# Neural-network predictions (not calculations)

Within ML-r²SCAN, BaTl/Al2O3 (remark: a learned potential made the glass) is found to have a unrelaxed work of separation of 1.80 J/m².
Fe3Os/ZrO2 was studied in ML-r²SCAN (remark: a learned potential made the glass), where its unrelaxed work of separation equals 2.36 J/m².